Neural-network predictions for real and hypothetical materials

We ran ML-r2SCAN meta-GGA on amorphous Zr₆₆B₁₇Hf₉P₈ alloy (remark: a learned potential made the glass) and found that its formation energy is -0.31 eV/atom.

We ran ML-r²SCAN+rVV10 with HSE06 band edges on P3̄m1 La₂O₂S(0001) contacted by R3̄m PtCoO₂(0001), fit 2 (remark: this method failed a lab check) and found that its electron barrier is 1.84 eV.

We ran ML-r2SCAN meta-GGA on orthorhombic B₂Ni₈YZr (Pnma, no. 62) and found that its bulk modulus is 190 GPa.

When amorphous As11Si16Te56Se17 is calculated with ML-r²SCAN+D3 (remark: a learned potential made the glass), the formation energy is -0.02 eV/atom.

We ran ML-r2SCAN meta-GGA on the (001) surface of orthorhombic Ba₂O₄Ti (Pbca, no. 61) and found that its ionization potential is 3.82 eV.

When Pnma YAlO₃(110) contacted by Cmcm ZrSi(001), fit 3 is calculated with ML-r²SCAN+rVV10 with HSE06 band edges (remark: this method failed a lab check), the electron barrier is 2.74 eV.

When a-Ge₅₀S₃₈Te₁₂ is calculated with ML-r2SCAN meta-GGA (remark: a learned potential made the glass), the static dielectric constant is 21.3.

When monolayer PdSe₂ in contact with ZrN(100) is calculated with ML-r²SCAN+rVV10, the unrelaxed work of separation is 3.03 J/m².

When the (111) surface of orthorhombic Se₃Y₂ (Fddd, no. 70) is calculated with an ML model of the study of adsorption in HSE06+D4 (starting from r²SCAN's structures), the adsorption energy of S by HSE06+D4 is -0.23 eV.

We ran ML-r2SCAN meta-GGA on trigonal CuF₉K₃Mg₂ (P3̄m1, no. 164) and found that its mean electron mass is 16.7 electron masses.

We ran ML-r²SCAN+rVV10 with HSE06 band edges on a P3̄m1 CaZn₂P₂(0001)/Fd3̄m ZnGa₂O₄(111) junction and found that its valence offset (film less substrate) is 2.76 eV.

We ran ML-r2SCAN meta-GGA on orthorhombic Ca₃Pd₂Sn₃ (Cmmm, no. 65) and found that its bulk modulus is 58 GPa.

When a-Te₅₆As₂₃Se₂₁ is calculated with ML-r²SCAN+D3 (remark: a learned potential made the glass), the predicted gap without tail states is 1.05 eV.

When the (114) surface of tetragonal CrPt₂V (P4/mmm, no. 123) is calculated with ML-r2SCAN meta-GGA, the surface energy is 2.21 J/m².

We ran ML-r2SCAN meta-GGA on monoclinic BaN₄WZr (P2₁/m, no. 11) and found that its static permittivity is 17.5.

When an aluminum-on-calcium antisite (Al_Ca) in monoclinic Al₂CaP₄Sr₂ (C2/m, no. 12) is calculated with ML-HSE06 hybrid DFT (remark: further charges may be stable), the transition level above valence band (+1/0) is 1.12 eV.